YPtAl2 (Cmcm)
functional: ML-r2SCAN
states at Fermi level with spin-orbit coupling: 0.361 per eV per atom

Y3Pd (Cmcm)
functional: ML-r2SCAN+rVV10
states at Fermi level with spin-orbit coupling: 0.97 per eV per atom

Ga2PtCu (Fm-3m)
functional: ML-r2SCAN
states at Fermi level with spin-orbit coupling: 0.262 per eV per atom

MoPdPtGe (F-43m)
functional: ML-r2SCAN
states at Fermi level with spin-orbit coupling: 0.568 per eV per atom